{"formula": "crystalline Mo3NbC4 deposited on amorphous HfO2", "xc": "ML-DFT (r2SCAN)", "remark": "a learned potential made the glass; this method failed a lab check", "effective gate work function φm,eff [eV]": 4.31}
{"formula": "Ru3Lu on amorphous HfO2", "xc": "ML-DFT (r2SCAN)", "remark": "a learned potential made the glass; this method failed a lab check", "effective gate work function φm,eff [eV]": 3.84}
{"formula": "FeRh deposited on amorphous HfO2", "xc": "ML-DFT (r2SCAN)", "remark": "a learned potential made the glass; this method failed a lab check", "effective gate work function φm,eff [eV]": 4.50}
{"formula": "crystalline CoN deposited on amorphous HfO2, with 4.5 interfacial O atoms per nm²", "xc": "ML-DFT (r2SCAN)", "remark": "a learned potential made the glass; this method failed a lab check", "effective gate work function φm,eff [eV]": 5.16}
{"formula": "Tc deposited on amorphous HfO2", "xc": "ML-DFT (r2SCAN)", "remark": "a learned potential made the glass; this method failed a lab check", "effective gate work function φm,eff [eV]": 4.08}
{"formula": "Ir3Lu on amorphous HfO2 with 2 O/nm² between them", "xc": "ML-DFT (r2SCAN)", "remark": "a learned potential made the glass; this method failed a lab check", "effective gate work function φm,eff [eV]": 4.35}
{"formula": "LaPd deposited on amorphous HfO2", "xc": "ML-DFT (r2SCAN)", "remark": "a learned potential made the glass; this method failed a lab check", "effective gate work function φm,eff [eV]": 3.36}
{"formula": "crystalline BeWC2 deposited on amorphous HfO2, with 7 interfacial O atoms per nm²", "xc": "ML-DFT (r2SCAN)", "remark": "a learned potential made the glass; this method failed a lab check", "effective gate work function φm,eff [eV]": 4.17}
{"formula": "RhAg deposited on amorphous Al2O3", "xc": "ML-DFT (r2SCAN)", "remark": "a learned potential made the glass; this method failed a lab check", "effective gate work function φm,eff [eV]": 4.25}
{"formula": "Mo3Ca deposited on amorphous ZrO2", "xc": "ML-DFT (r2SCAN)", "remark": "a learned potential made the glass; this method failed a lab check", "effective gate work function φm,eff [eV]": 3.55}
{"formula": "crystalline TaWN2 deposited on amorphous ZrO2", "xc": "ML-DFT (r2SCAN)", "remark": "a learned potential made the glass; this method failed a lab check", "effective gate work function φm,eff [eV]": 4.40}
{"formula": "CoLu deposited on amorphous HfO2", "xc": "ML-DFT (r2SCAN)", "remark": "a learned potential made the glass; this method failed a lab check", "effective gate work function φm,eff [eV]": 3.38}
{"formula": "crystalline Al on amorphous ZrO2 with 7 O/nm² between them", "xc": "ML-DFT (r2SCAN)", "remark": "a learned potential made the glass; this method failed a lab check", "effective gate work function φm,eff [eV]": 3.48}
{"formula": "PtZn deposited on amorphous ZrO2", "xc": "ML-DFT (r2SCAN)", "remark": "a learned potential made the glass; this method failed a lab check", "effective gate work function φm,eff [eV]": 4.26}
{"formula": "Os3Nb deposited on amorphous HfO2", "xc": "ML-DFT (r2SCAN)", "remark": "a learned potential made the glass; this method failed a lab check", "effective gate work function φm,eff [eV]": 4.16}
{"formula": "NiMo deposited on amorphous Al2O3", "xc": "ML-DFT (r2SCAN)", "remark": "a learned potential made the glass; this method failed a lab check", "effective gate work function φm,eff [eV]": 4.24}
{"formula": "crystalline ZrAlC2 deposited on amorphous HfO2, with 2 interfacial O atoms per nm²", "xc": "ML-DFT (r2SCAN)", "remark": "a learned potential made the glass; this method failed a lab check", "effective gate work function φm,eff [eV]": 3.51}
{"formula": "ZrMg deposited on amorphous SiO2", "xc": "ML-DFT (r2SCAN)", "remark": "a learned potential made the glass; this method failed a lab check", "effective gate work function φm,eff [eV]": 3.37}
{"formula": "Os3W deposited on amorphous Al2O3", "xc": "ML-DFT (r2SCAN)", "remark": "a learned potential made the glass; this method failed a lab check", "effective gate work function φm,eff [eV]": 4.50}
{"formula": "crystalline NbYC2 deposited on amorphous ZrO2, with 2 interfacial O atoms per nm²", "xc": "ML-DFT (r2SCAN)", "remark": "a learned potential made the glass; this method failed a lab check", "effective gate work function φm,eff [eV]": 3.50}
{"formula": "YSc deposited on amorphous SiO2", "xc": "ML-DFT (r2SCAN)", "remark": "a learned potential made the glass; this method failed a lab check", "effective gate work function φm,eff [eV]": 3.22}
{"formula": "largely disordered ReBe deposited on amorphous HfO2", "xc": "ML-DFT (r2SCAN)", "remark": "a learned potential made the glass; this method failed a lab check", "effective gate work function φm,eff [eV]": 4.05}
{"formula": "crystalline NbAlC2 deposited on amorphous Al2O3", "xc": "ML-DFT (r2SCAN)", "remark": "a learned potential made the glass; this method failed a lab check", "effective gate work function φm,eff [eV]": 3.71}
{"formula": "MgBi deposited on amorphous Al2O3, with 4.5 interfacial O atoms per nm²", "xc": "ML-DFT (r2SCAN)", "remark": "a learned potential made the glass; this method failed a lab check", "effective gate work function φm,eff [eV]": 4.08}